Values estimated by a neural network for known or invented materials:

With ML-hybrid DFT (HSE06), we obtain for the (1 1 0) face of ordered Bi2Te2.25S0.75 [No. 225] (from the bulk band edges) a VBM depth below vacuum of 5.2 eV.

With ML-r2SCAN+U, we obtain for the (1 0 2) face of nickel niobate (NiNb2O6) [No. 2] (from the bulk band edges) a VBM depth below vacuum of 7.7 eV.

Calculations on the (111) surface of Rb4Ta2TiCl16 [Fm-3m] (from the bulk band edges) with ML-r2SCAN+rVV10 yield a VBM depth below vacuum of 4.8 eV.

Calculations on the (01-12) face of magnesium metastannate (MgSnO3) [No. 148] (from the bulk band edges) with ML-r2SCAN+U yield a VBM depth below vacuum of 7.0 eV.

With ML-DFT (r2SCAN), we obtain for the (10-10) surface of Si30BC28N [P3] (from the bulk band edges) a VBM depth below vacuum of 5.5 eV.

Calculations on the (1 0 -1) face of Ni2Sc2O5 [No. 14] (from the bulk band edges) with ML-hybrid DFT (HSE06) yield a VBM depth below vacuum of 5.8 eV.

Calculations on the (1 0 0) face of Ba3SbI3 [No. 214] (from the bulk band edges) with ML-hybrid DFT (HSE06) yield a VBM depth below vacuum of 4.2 eV.

With ML-r2SCAN+rVV10, we obtain for the (0 1 1) face of C20H16Br2CuN8S2 [No. 2] (from the bulk band edges) a VBM depth below vacuum of 5.9 eV.

Calculations on the (1 1 2) face of sodium tetrasilicate (Na2Si4O9) [No. 14] (from the bulk band edges) with ML-r2SCAN+rVV10 yield a VBM depth below vacuum of 7.2 eV.

With ML-DFT (r2SCAN), we obtain for the (1 0 3) face of YbHCl [No. 129] (from the bulk band edges) a VBM depth below vacuum of 2.8 eV.

Calculations on the (1 0 3) face of GaZrF5 [No. 14] (from the bulk band edges) with ML-DFT (r2SCAN) yield a VBM depth below vacuum of 6.8 eV.

Calculations on the (0001) face of W2Si3As3S4 [No. 149] (from the bulk band edges) with ML-DFT (r2SCAN) yield a VBM depth below vacuum of 5.3 eV.

With ML-hybrid DFT (HSE06), we obtain for the (0 0 1) face of RbGdF4 [No. 62] (from the bulk band edges) a VBM depth below vacuum of 8.3 eV.

Calculations on the (1 0 -1) face of Rb2MgSnTe4 [No. 5] (from the bulk band edges) with ML-hybrid DFT (HSE06) yield a VBM depth below vacuum of 4.9 eV.

Calculations on the (1 0 0) face of AgCuP2S6 [No. 15] (from the bulk band edges) with ML-hybrid DFT (HSE06) yield a VBM depth below vacuum of 6.2 eV.

Calculations on the (0 0 1) face of Mg3ZnHgTe4O13 [No. 15] (from the bulk band edges) with ML-DFT (r2SCAN) yield a VBM depth below vacuum of 6.0 eV.

Calculations on the (1 3 -3) face of lithium potassium tungstate (KLiWO4) [No. 9] (from the bulk band edges) with ML-DFT (r2SCAN) yield a VBM depth below vacuum of 7.4 eV.

With ML-hybrid DFT (HSE06), we obtain for the (0 0 1) face of AcBi2O4I [No. 123] (from the bulk band edges) a VBM depth below vacuum of 7.1 eV.

Calculations on the (0001) face of Rb2CeCl6 [No. 164] (from the bulk band edges) with ML-r2SCAN+rVV10 yield a VBM depth below vacuum of 7.4 eV.

Calculations on the (1 1 0) face of Np(P2O6)2 [No. 88] (from the bulk band edges) with ML-hybrid DFT (HSE06) yield a VBM depth below vacuum of 9.9 eV.

With ML-hybrid DFT (HSE06), we obtain for the (210) surface of NaVO3 [Pbcm] (from the bulk band edges) a VBM depth below vacuum of 8.9 eV.

With ML-r2SCAN+rVV10, we obtain for the (10-10) face of K3Sr3GaP4 [No. 186] (from the bulk band edges) a VBM depth below vacuum of 2.1 eV.

Calculations on the (011) surface of TeO3 [Immm] (from the bulk band edges) with ML-r2SCAN+rVV10 yield a VBM depth below vacuum of 9.2 eV.

Calculations on the (10-11) face of NaHoSe2 [No. 166] (from the bulk band edges) with ML-r2SCAN+rVV10 (remark: 4f levels left out) yield a VBM depth below vacuum of 5.2 eV.

With ML-hybrid DFT (HSE06), we obtain for the (0 1 0) face of ordered Al3Cd2Sn2As5.5P1.5 [No. 36] (from the bulk band edges) a VBM depth below vacuum of 5.3 eV.

With ML-r2SCAN+U, we obtain for the (10-1) surface of Ag3CaF6 [P21/c] (from the bulk band edges) a VBM depth below vacuum of 6.6 eV.

With ML-hybrid DFT (HSE06), we obtain for the (110) surface of ZnGeP2 [I-42d] (from the bulk band edges) a VBM depth below vacuum of 5.7 eV.

Calculations on the (10-11) face of zinc selenide (ZnSe) [No. 181] (from the bulk band edges) with ML-hybrid DFT (HSE06) yield a VBM depth below vacuum of 6.1 eV.

Calculations on the (2 1 -2) face of CaGa4CuTeSO12 [No. 2] (from the bulk band edges) with ML-DFT (r2SCAN) yield a VBM depth below vacuum of 6.4 eV.

With ML-hybrid DFT (HSE06), we obtain for the (11-22) face of BaEuF5 [No. 187] (from the bulk band edges) a VBM depth below vacuum of 8.9 eV.

With ML-hybrid DFT (HSE06), we obtain for the (1 1 1) face of NbNiGa [No. 216] (from the bulk band edges) a VBM depth below vacuum of 4.6 eV.

With ML-hybrid DFT (HSE06), we obtain for the (111) surface of C12H10O2PbS2 [P21/c] (from the bulk band edges) a VBM depth below vacuum of 5.5 eV.